Machine-learning estimates, not calculations

LaTaO$_{4}$(001)/La$_{2}$Zr$_{2}$O$_{7}$(110) interface | surrogate r2SCAN+rVV10 | work of separation W$_{sep}$ 1.37 J m-2
LaCuO$_{3}$(01$\bar{1}$2)/MnPt(001) interface | surrogate r2SCAN+rVV10 | work of separation W$_{sep}$ 5.68 J m-2